Surrogate-model predictions

We ran surrogate r²SCAN+rVV10 on trigonal Ag₂BaS₂(0001) with a cubic CdF₂(111) overlayer and found that its ideal work of separation is 0.5 J m⁻².
When Cmcm BaPd(111) on Pnnm FeSe2(001) is calculated with surrogate r²SCAN+rVV10 (remark: this method failed a lab check: work of separation), the ideal work of separation is 1.4 J m⁻².